ML estimates for possibly hypothetical materials (not calculations):

With ML-r2SCAN+rVV10 with HSE06 band edges, we obtain for a NbP(001) contact on PbS(100) (remark: this method failed a lab check) a Schottky barrier height for holes of 0.31 eV.
Calculations on I4/mcm Ir3Si(101) on P4mm PbTiO3(100) with ML-r2SCAN+rVV10 with HSE06 band edges (remark: this method failed a lab check) yield a Schottky barrier height for holes of 2.03 eV.
With ML-r2SCAN+rVV10 with HSE06 band edges, we obtain for a Fe₄N(110) contact on BaTe(100), fit 2 (remark: this method failed a lab check) a Schottky barrier height for holes of 1.63 eV.
With ML-r2SCAN+rVV10 with HSE06 band edges, we obtain for a TiC(100) contact on SnF₃(100) (remark: this method failed a lab check) a Schottky barrier height for holes of 2.54 eV.
With ML-r2SCAN+rVV10 with HSE06 band edges, we obtain for a PrHg(100) contact on SrSi₆N₈(100) (remark: this method failed a lab check; 4f levels left out) a Schottky barrier height for holes of 2.86 eV.
Calculations on a CuAl(101̄) contact on tetragonal GeO₂(110), fit 3 with ML-r2SCAN+rVV10 with HSE06 band edges (remark: this method failed a lab check) yield a Schottky barrier height for holes of 3.50 eV.
With ML-r2SCAN+rVV10 with HSE06 band edges, we obtain for Pm-3m LuPd(100) on Fm-3m MgO(100) (remark: this method failed a lab check) a Schottky barrier height for holes of 4.19 eV.
Calculations on Fm-3m HfN(100) on Cc BiScO3(010) with ML-r2SCAN+rVV10 with HSE06 band edges (remark: this method failed a lab check) yield a Schottky barrier height for holes of 3.12 eV.
With ML-r2SCAN+rVV10 with HSE06 band edges, we obtain for a Ca(111) contact on CaMoO₄(112) (remark: this method failed a lab check) a Schottky barrier height for holes of 4.49 eV.
With ML-r2SCAN+rVV10 with HSE06 band edges, we obtain for a WN(0001) contact on CuGaTe₂(110) (remark: this method failed a lab check) a Schottky barrier height for holes of 0.70 eV.
Calculations on a Ni₂Si(101) contact on CsN₃(100) with ML-r2SCAN+rVV10 with HSE06 band edges (remark: this method failed a lab check) yield a Schottky barrier height for holes of 2.99 eV.
With ML-r2SCAN+rVV10 with HSE06 band edges, we obtain for Fd-3m LaMg2(110) on P63mc AlN(10-10), fit 2 (remark: this method failed a lab check) a Schottky barrier height for holes of 3.24 eV.
Calculations on an YPd₃(110) contact on LaGaO₃(100) with ML-r2SCAN+rVV10 with HSE06 band edges (remark: this method failed a lab check) yield a Schottky barrier height for holes of 3.52 eV.
With ML-r2SCAN+rVV10 with HSE06 band edges, we obtain for a Bi₄Se₃(0001) contact on AgGaTe₂(110) (remark: this method failed a lab check) a Schottky barrier height for holes of 0.49 eV.
Calculations on a Nb₃Au(111) contact on MgCl₂(0001) with ML-r2SCAN+rVV10 with HSE06 band edges (remark: this method failed a lab check) yield a Schottky barrier height for holes of 5.89 eV.
With ML-r2SCAN+rVV10 with HSE06 band edges, we obtain for a Gd₂BiO₂(001) contact on Th₃Sb₄(110) (remark: this method failed a lab check; 4f levels left out) a Schottky barrier height for holes of 0.28 eV.